# A fitted model's guesses for materials that may not exist (not calculations)

Task: estimate the ML-r2SCAN meta-GGA result for ScAl2N3 (Cc).
Answer: largest longitudinal piezoelectric charge coefficient 7.7 pC/N

Q: What does ML-r2SCAN+rVV10 and r2SCAN give for Ga2GeTe (No. 122)?
A: The largest longitudinal piezoelectric charge coefficient is 5.4 pC/N.

Q: What does ML-r2SCAN meta-GGA give for BiO2 (dibismuth tetroxide) (No. 26)?
A: The largest longitudinal piezoelectric charge coefficient is 6.7 pC/N.

Q: What does ML-r2SCAN meta-GGA give for Al2InH9 (No. 150)?
A: The largest longitudinal piezoelectric charge coefficient is 3.0 pC/N.

Task: estimate the ML-r2SCAN+rVV10 and r2SCAN result for Ga2MgS2Se2 (No. 5).
Answer: largest longitudinal piezoelectric charge coefficient 3.4 pC/N

Task: estimate the ML-r2SCAN+rVV10 and HSE06 result for MnAs2S6 (C2).
Answer: largest longitudinal piezoelectric charge coefficient 2.5 pC/N

Task: estimate the ML-r2SCAN meta-GGA result for Ba3Zn3TeO14P2 (No. 150).
Answer: largest longitudinal piezoelectric charge coefficient 7.5 pC/N

Q: What does ML-r2SCAN+rVV10 and r2SCAN give for VTaAg6S8 (No. 115)?
A: The largest longitudinal piezoelectric charge coefficient is 5.0 pC/N.

Task: estimate the ML-r2SCAN meta-GGA result for Sb3O3(BO3) (P21).
Answer: largest longitudinal piezoelectric charge coefficient 9.2 pC/N

Task: estimate the ML-r2SCAN meta-GGA result for SnZnNP (No. 24).
Answer: largest longitudinal piezoelectric charge coefficient 1.6 pC/N

Task: estimate the ML-r2SCAN+rVV10 and r2SCAN result for Nd3AsTe3 (No. 40).
Answer: largest longitudinal piezoelectric charge coefficient 10.0 pC/N

Q: What does ML-r2SCAN+rVV10 and r2SCAN give for NbRb7As4 (No. 31)?
A: The largest longitudinal piezoelectric charge coefficient is 9.2 pC/N.